Machine-learning estimates, not calculations

At the estimated HSE06 level, the Ba_Ti substitutional defect and Cu at an interstitial site side by side in rutile TiO2 in P42/mnm shows a binding energy in the neutral charge state of 3.27 eV.
At the ML-predicted HSE06 level, substitutional Se on the N site directly beside Y occupying one Si site in β-Si3N4 shows a binding energy (positive if they attract) (between neutral defects) of 4.87 eV.